These calculated values have been blurred a little, so none is exact

Calculations on the 1NN complex of Al occupying one Si site with interstitial F in α-quartz SiO2 [P3221] with approximate HSE06 (remark: Al_Si–F_i can rearrange into a lower defect) yield a E_C − ε(-1/-2) of 4.41 eV.
With approximate HSE06, we obtain for a nearest-neighbor pair of substitutional Zn on the Al sublattice and a N_O substitution in α-Al2O3 [R-3c] a transition level below conduction band (+2/0) of 6.88 eV.
Calculations on one Re atom in place of a host W atom as a nearest neighbour of a single S vacancy in bulk 2H-WS2 with approximate HSE06 yield a +1/0 thermodynamic level below the CBM of 1.69 eV.
With approximate HSE06, we obtain for a complex of Ca at an Al site and O on the N site in wurtzite AlN (remark: at or just beyond a band edge in HSE06) a charge transition level (0/-2) below the conduction band minimum of -0.32 eV.
Calculations on yttrium substituting for hafnium beside a sulfur atom occupying an oxygen site in monoclinic HfO2 [P21/c] with approximate HSE06 (remark: a level of S_O–Y_Hf may be missing) yield a distance of the +3/+1 level below the conduction band of 3.8 eV.
With approximate HSE06, we obtain for the Sr_La-V_O complex in rhombohedral LaAlO3 [R-3c] a 0/-1 level below the conduction band minimum of 1.23 eV.
With approximate HSE06, we obtain for the Mg_Zr-Nb_Zr pair in monoclinic ZrO2 [P21/c] a transition level below conduction band (-1/-2) of 1.65 eV.